| Crystal | Space group | System | Theory | Remark | Result |
|---|---|---|---|---|---|
| Pd₃S(111) contact on InP(100) | - | - | ML-r2SCAN+rVV10 with HSE06 band edges | this method failed a lab check | electron barrier 0.5 eV |
| CsLaSe₃ | No. 14 | - | ML-r2SCAN+rVV10 | - | mean lattice thermal conductivity with one isotope of each element at 300 K by the Boltzmann equation in r2SCAN 0.6 W/(m K) |
| (001)-oriented BeFePb₂As₄ surface | No. 121 | - | ML-r2SCAN+rVV10 | - | surface energy 0.6 J/m2 |
| spinel magnesium cobaltite | - | substitutional Ru impurity at the O site, at the chemical potential limit most favorable to the defect | ML-r2SCAN with HSE06 band edges | further charges may be stable | formation energy with Fermi level in mid gap 5.9 eV |
| Bi₃Al₅O₁₂ | No. 230 | - | ML-r2SCAN | without LO-TO splitting | highest zone-center phonon frequency 821 cm-1 |
| bilayer P₂O₃ | - | - | ML-r2SCAN+rVV10 | this method failed a lab check | work of separation 0.21 J/m² |
| Cs₇CuPo₂SeS₂ | No. 148 | - | ML-r2SCAN | - | bulk modulus 13 GPa |
| amorphous 28.8La₂O₃-48.5GeO₂-22.7Al₂O₃ (mol%) | - | - | ML-r2SCAN+rVV10 | a learned potential made the glass | Young's modulus 85 GPa |
| TaPd₆Ru | No. 123 | - | ML-r2SCAN | - | shear modulus 85 GPa |
| MoC(101̄0) contact on MgSb₂O₆(100) | - | - | ML-r2SCAN+rVV10 with HSE06 band edges | this method failed a lab check | electron barrier 0.0 eV |
| (101̄)-oriented Ba₃Al₂As₄ surface | No. 15 | - | ML-r2SCAN | - | ionization energy 3.5 eV |
| Be7InGa15Te14Se16 | P3m1 | - | ML-HSE06 | - | electronic permittivity 7.4 |
| Bi₂CaTiO₆ | No. 14 | - | ML-r2SCAN | - | electronic permittivity by r2SCAN 6.1 |
| KHgAuS₃ | No. 15 | - | ML-r2SCAN+rVV10 | - | formation energy -0.5 eV/atom |
| Ca₂Pd₂In | No. 15 | - | ML-r2SCAN | - | plasma frequency 3.1 eV |
| amorphous Lu₀.₇Sr₀.₃O₁.₁₆N₀.₁₃/4H-SiC insulator-semiconductor interface | - | - | ML-r2SCAN with hybrid band edges | a learned potential made the glass; this method failed a lab check | electron barrier -0.1 eV |